Estimates from a network trained on simulations for known or invented materials:

Crystal & Symmetry & Functional & Remark & Highest optical phonon frequency at Γ [cm⁻¹] \\
\hline
CsAlMo$_{2}$O$_{8}$ & P-3m1 & ML-r²SCAN & without LO-TO splitting & 1015 \\
ordered Hg$_{0.25}$Cd$_{0.75}$Se & P-43m & ML-r2SCAN+rVV10 & without LO-TO splitting & 184 \\
K$_{2}$Gd$_{2}$O$_{7}$ & C2/c & ML-r²SCAN & without LO-TO splitting & 982 \\
GeSeO$_{4}$ & P6$_{2}$22 & ML-r2SCAN0 & without LO-TO splitting & 988 \\